Surrogate-model predictions

ML-HSE06 run on wurtzite ZnO, nearest-neighbor pair of interstitial hydrogen and a B_Zn substitution finished: reaction energy gain for B_Zn(+1) + H_i(+1) → B_Zn–H_i(+2) = 0.05 eV